{"formula": "melt-quenched amorphous MoCo (atomic ratio Mo:Co = 64:36)", "xc": "ML-r2SCAN", "remark": "a learned potential made the glass", "formation energy E_f [eV atom⁻¹]": 0.29}
{"formula": "amorphous Hf44In32Y24 oxynitride with 35% N", "xc": "ML-r2SCAN+rVV10", "remark": "a learned potential made the glass", "formation energy E_f [eV atom⁻¹]": -2.53}
{"formula": "glassy Al₂₂.₃Lu₈.₁Hf₈.₁O₆₁.₆", "xc": "ML-r2SCAN+rVV10", "remark": "a learned potential made the glass", "formation energy E_f [eV atom⁻¹]": -3.47}
{"formula": "melt-quenched amorphous Co-B-Ta-Fe (22 at.% B, 15 at.% Ta and 13 at.% Fe, balance Co)", "xc": "ML-r2SCAN", "remark": "a learned potential made the glass", "formation energy E_f [eV atom⁻¹]": -0.05}
{"formula": "glassy SnSiTe (atomic ratio Sn:Si:Te = 24:36:40)", "xc": "ML-r2SCAN+rVV10", "remark": "a learned potential made the glass", "formation energy E_f [eV atom⁻¹]": 0.03}
{"formula": "amorphous C33N27Si22Ta18 at 2.426 g/cm³", "xc": "ML-r2SCAN+rVV10", "remark": "a learned potential made the glass", "formation energy E_f [eV atom⁻¹]": -0.38}
{"formula": "glassy Ta₂₂.₄La₈.₇O₆₈.₉", "xc": "ML-r2SCAN+rVV10", "remark": "a learned potential made the glass", "formation energy E_f [eV atom⁻¹]": -3.26}
{"formula": "glassy BN (atomic ratio B:N = 69:31, ρ = 3.463 g/cm³)", "xc": "ML-r2SCAN+rVV10", "remark": "a learned potential made the glass", "formation energy E_f [eV atom⁻¹]": -0.28}